Ti2Mn2In4Co2Au9 datasheet
ML-estimated total thermal conductivity (typ.): 16.1 W/mK
SrGe2Se5 | ML-estimated thermal conductivity | 0.67 W/m·K
The ML-estimated thermal conductivity k of rhombohedral NaNdSe2 (space group R-3m, No. 166) is 2.23 W/(m K) (room temperature).
ScNSb | ML-estimated total thermal conductivity | 21.0 W/(m K)
props['AgSb2']['ML-estimated total thermal conductivity'] = '12.8 W/(m K)'
We study Li5La3Ti6RuO21, whose ML-estimated heat conductivity is 1.6 W/(m K).
Typical ML-estimated thermal conductivity of Nd2Y2Tm2Ge6O21: 4.14 W/(m K)
% NiP2O6 (nickel(II) metaphosphate): ML-estimated thermal conductivity k = 12 W/(m K)
The ML-estimated thermal conductivity κ of Sc0.04Al0.96N has a value of 38 W/m·K.
We note that NdNiBi has an ML-estimated coefficient of thermal conductivity of 0.0224 W/(cm K).
Using Mg8Sn3Si (Fm-3m)? Its ML-estimated thermal conductivity k is 4.7 W/(m K).